ML estimates for known or invented materials:

- interface of Na0.5K0.5TaO3 with KNb0.25Ta0.75O3, (001) orientation, at the in-plane lattice constant of KTa0.75Nb0.25O3: an ML model of a dielectric-dependent hybrid + SOC (remark: this method failed a lab check) hole barrier from the first layer into the second 0.0 eV
- BaTiO3/Ba0.5Ca0.5ZrO3 on Ca0.5Pb0.5HfO3(001): an ML model of a dielectric-dependent hybrid + SOC (remark: this method failed a lab check) hole barrier from the first layer into the second 0.9 eV
- interface of β-Al0.5In0.25Ga1.25O3 with β-Al0.25Lu0.25Ga1.5O3, (001) orientation, at the in-plane lattice constant of β-Al0.75Ga1.25O3: an ML model of a dielectric-dependent hybrid + SOC (remark: this method failed a lab check) hole barrier from the first layer into the second 0.0 eV
- interface of β-Al0.5In0.25Ga1.25O3 with β-AlGa0.5In0.5O3, (−201) orientation, at the in-plane lattice constant of β-Ga2O3: an ML model of a dielectric-dependent hybrid + SOC (remark: this method failed a lab check) hole barrier from the first layer into the second -0.1 eV
- β-Al0.75In0.5Ga0.75O3/β-Al0.25In0.5Ga1.25O3 on β-Al1.5Ga0.5O3(010): an ML model of a dielectric-dependent hybrid + SOC (remark: this method failed a lab check) hole barrier from the first layer into the second -0.1 eV
- interface of Bi0.5La0.5AlO3 with sodium tantalate, (001) orientation, at the in-plane lattice constant of KTaO3: an ML model of a dielectric-dependent hybrid + SOC (remark: this method failed a lab check) hole barrier from the first layer into the second 0.3 eV
- interface of Bi0.5Y0.5InO3 with Ag0.5K0.5NbO3, (001) orientation, at the in-plane lattice constant of Ba0.5Pb0.5Zr0.5Ge0.5O3: an ML model of a dielectric-dependent hybrid + SOC (remark: this method failed a lab check) hole barrier from the first layer into the second 0.4 eV
- interface of lead titanate with Ca0.5Ba0.5TiO3, (001) orientation, at the in-plane lattice constant of Ba0.5Pb0.5TiO3: an ML model of a dielectric-dependent hybrid + SOC (remark: this method failed a lab check) hole barrier from the first layer into the second 0.9 eV
- interface of Na0.5K0.5TaO3 with KSb0.5Nb0.5O3, (001) orientation, at the in-plane lattice constant of SrTiO3: an ML model of a dielectric-dependent hybrid + SOC (remark: this method failed a lab check) hole barrier from the first layer into the second 0.2 eV
- interface of β-Ga1.75Al0.25O3 with β-Al1.25In0.25Ga0.5O3, (−201) orientation, at the in-plane lattice constant of β-In0.25Ga1.75O3: an ML model of a dielectric-dependent hybrid + SOC (remark: this method failed a lab check) hole barrier from the first layer into the second 0.2 eV
- Sr0.5Pb0.5Zr0.75Sn0.25O3/Ba0.5Sr0.5ZrO3 on BaSnO3(001): an ML model of a dielectric-dependent hybrid + SOC (remark: this method failed a lab check) hole barrier from the first layer into the second 1.1 eV
- interface of β-Ga1.25Al0.75O3 with β-AlGaO3, (010) orientation, at the in-plane lattice constant of β-Al0.25Ga1.75O3: an ML model of a dielectric-dependent hybrid + SOC (remark: this method failed a lab check) hole barrier from the first layer into the second 0.0 eV